ML-r²SCAN+rVV10 predicts that C13H7Cl3S3 [P-1, triclinic] has a m_dh* of 5.6 m0.